Estimated by a model fitted to DFT

We ran estimated HSE06 on the C–O complex (C_O–O_i) in wurtzite ZnO (P6_3mc) (remark: shallow levels aren't counted) and found that its (4+/3+) transition level above the valence band is 0.63 eV.

We ran surrogate HSE06 on the Ca–Na complex (Ca_Zr–Na_Hf) in HfZrO4 (Pc) (atomically ordered alloy) (remark: shallow levels aren't counted) and found that its (-/3-) transition level above the valence band is 1.55 eV.